Surrogate-model predictions

estimated r2SCAN+rVV10 run on Zr (0001) grown on SrMg2Sb2 (0001) (remark: this method failed a lab check: work of separation) finished: work of separation = 1.66 J/m²
estimated r2SCAN+rVV10 run on ZrGe (110) grown on ZnO (10-10) (remark: this method failed a lab check: work of separation) finished: work of separation = 1.76 J/m²
estimated r2SCAN+rVV10 run on LaSF (001) grown on RbAu (100) finished: work of separation = 0.66 J/m²
estimated r2SCAN+rVV10 run on NbPd3 (001) grown on V8N (100) finished: work of separation = 5.14 J/m²
estimated r2SCAN+rVV10 run on P21/m ZrTe3(001) on P63/mmc Cd(10-10) finished: work of separation = 0.65 J/m²
estimated r2SCAN+rVV10 run on SrCN2 (01-12) grown on CuCrO2 (01-12) finished: work of separation = 0.95 J/m²
estimated r2SCAN+rVV10 run on Ta2Ni (110) grown on K3P (0001) (remark: this method failed a lab check: work of separation) finished: work of separation = 0.99 J/m²
estimated r2SCAN+rVV10 run on Zr5Te6 (10-10) grown on Co2FeAl (111) finished: work of separation = 3.17 J/m²
estimated r2SCAN+rVV10 run on Ti6Ge5 (110) grown on LaRh2 (111) finished: work of separation = 3.2 J/m²
estimated r2SCAN+rVV10 run on Nb5Te4 (110) grown on NbAs (001) finished: work of separation = 2.46 J/m²
estimated r2SCAN+rVV10 run on RbTbSe2 (0001) grown on RbLuSe2 (0001) finished: work of separation = 1.24 J/m²
estimated r2SCAN+rVV10 run on VB (010) grown on IrO2 (100) finished: work of separation = 5.35 J/m²